# ML estimates for possibly hypothetical materials (not simulated directly)

HgIr2S4 (space group Fd-3m) was studied in ML-r²SCAN, where its modulus of elasticity in shear equals 41 GPa.